## PbMn3Br8 (R-3m, rhombohedral)
ML-r²SCAN+rVV10 results
hole mass (in the ab plane): 1.9 m_e

## C12H16AgBF4N4O2 (P-4)
ML-r²SCAN+rVV10 results
hole mass (in the ab plane): 17 m_e

## RbScTeCl6 (P312)
ML-r²SCAN+rVV10 results
hole mass (in the ab plane): 17 m_e

## CsScGeCl6 (P312, trigonal)
ML-r²SCAN+rVV10 results
hole mass (in the ab plane): 16 m_e

## SrF4 (R-3m)
ML-r2SCAN meta-GGA results
hole mass (in the ab plane): 6 m_e

## Cs3KLi2Bi2 (P3m1, trigonal)
ML-r²SCAN+rVV10 results
hole mass (in the ab plane): 1.8 m_e

## K2CaYH7 (P3m1, trigonal)
ML-r2SCAN meta-GGA results
hole mass (in the ab plane): 2.3 m_e

## CsB4F13 (I4/m, tetragonal)
ML-r²SCAN+rVV10 results
hole mass (in the ab plane): 32 m_e

## CaZr2Sn2(PO4)6 (R3, rhombohedral)
ML-r²SCAN+U results
hole mass (in the ab plane): 14 m_e

## RbTmS2 (R-3m, rhombohedral)
ML-r²SCAN+rVV10 results
hole mass (in the ab plane): 0.6 m_e

## KCs2LuF6 (I4)
ML-r2SCAN meta-GGA results
hole mass (in the ab plane): 22 m_e

## Rb4Sr3Br10 (I4/mmm, tetragonal)
ML-r²SCAN+rVV10 results
hole mass (in the ab plane): 3 m_e

## K2Na3Sc3Tl6Cl20 (P-3m1, trigonal)
ML-r²SCAN+rVV10 results
hole mass (in the ab plane): 2.9 m_e

## Na2PuBr6 (P42/mnm, tetragonal)
ML-r2SCAN meta-GGA results
hole mass (in the ab plane): 4 m_e

## Sr2CaWO6 (R3)
ML-r²SCAN+U results
hole mass (in the ab plane): 5 m_e

## Ca4CdTe5 (I4/mmm)
ML-r²SCAN+rVV10 results
hole mass (in the ab plane): 0.5 m_e

## La4Ce3GdCl8O8 (P4mm, tetragonal)
ML-r²SCAN+U results
hole mass (in the ab plane): 28 m_e

## Ba2Ga3W6O16F5 (P4/mbm, tetragonal)
ML-r2SCAN meta-GGA results
hole mass (in the ab plane): 3 m_e

## KNiIrCl6 (P312, trigonal)
ML-r²SCAN+U results
hole mass (in the ab plane): 5 m_e

## CaCd2S3 (P-3m1, trigonal)
ML-r2SCAN meta-GGA results
hole mass (in the ab plane): 0.9 m_e

## LiMg2GaS4 (I-42m, tetragonal)
ML-r2SCAN meta-GGA results
hole mass (in the ab plane): 1.7 m_e

## RbPTeO6 (P-31c)
ML-r2SCAN meta-GGA results
hole mass (in the ab plane): 8 m_e

## TlHBrCl (R3m, rhombohedral)
ML-r²SCAN+rVV10 results
hole mass (in the ab plane): 1.1 m_e

## CaZrSeS2 (P4/mmm, tetragonal)
ML-r²SCAN+rVV10 results
hole mass (in the ab plane): 0.7 m_e

## Na3MnRh3Se8 (R-3m, rhombohedral)
ML-r2SCAN meta-GGA results
hole mass (in the ab plane): 1.6 m_e

## AgInGeTe4 (I-4)
ML-r²SCAN+rVV10 results
hole mass (in the ab plane): 0.4 m_e

## Ca3Sc2O5Cl2 (I4/mmm, tetragonal)
ML-r2SCAN meta-GGA results
hole mass (in the ab plane): 1.1 m_e

## Cs2CaH4 (I4/mmm, tetragonal)
ML-r2SCAN meta-GGA results
hole mass (in the ab plane): 1.7 m_e

## NaTlZn2Cl6 (R3)
ML-r²SCAN+rVV10 results
hole mass (in the ab plane): 3 m_e

## Sr2ScHO3 (P4/nmm, tetragonal)
ML-r2SCAN meta-GGA results
hole mass (in the ab plane): 2.2 m_e

## CoMnGeO4 (P4122, tetragonal)
ML-r²SCAN+U results
hole mass (in the ab plane): 5 m_e

## CsRb2Ca2Cl7 (I4/mmm, tetragonal)
ML-r²SCAN+rVV10 results
hole mass (in the ab plane): 5 m_e